Estimates for ideal, clean interfaces

formula  theory  work of separation [J/m²]
Hf$_{5}$Si$_{3}$(0001) (P6$_{3}$/mcm) on a Sn(101) (I4$_{1}$/amd) substrate  ML-predicted r2SCAN+rVV10  2.7